1. Zn(0001) on Sr-ended SrZrO3(010) (orthorhombic perovskite structure): ML-r2SCAN+rVV10 with HSE06 band edges Ec − EF at the interface 1.82 eV
2. ZnSnF₄ in C2: ML-G0W0 with spin-orbit coupling estimated band-gap energy 5.93 eV
3. aluminum orthotantalate in I4₁md, sulfur on the oxygen site: ML-r2SCAN with HSE06 band edges (remark: further charges may be stable) donor level (0/+) above Ev 1.30 eV
4. Fm-3m CaS(100) on Fm-3m HfO2(111): ML-r2SCAN+rVV10 (remark: this method failed a lab check) ideal work of separation (W_sep) 0.63 J/m²
5. amorphous Sb31Zn16Ca12Se41: ML-r2SCAN with HSE06's shift (remark: a learned potential made the glass; this method failed a lab check) estimated optical band gap Eg from the Tauc plot 1.11 eV
6. Ca₂SrOsO₆ in R-3: ML-DFT-r2SCAN plasma frequency 0.73 eV
7. Mg₁₄ZnCrO₁₆ in C2: ML-r2SCAN+U shear modulus 120 GPa
8. Na₂Ta₂Te₃S in C2, silicon on the tantalum site: ML-DD-RSH-CAM (remark: further charges may be stable) acceptor level (-/0) above Ev 0.53 eV